formula & symmetry & functional & CBM effective mass [m0] \\
\hline
C13Na13N5O6 & P-1 & ML-r2SCAN+rVV10 & 3.3 \\